# A fitted model's guesses for known or invented materials (not simulated directly)

Compound & Space group & System & Method & Workfunction [eV] \\
\hline
LiTl3 & P63/mmc & (30-31) surface & ML-GGA-PBEsol & 3.7 \\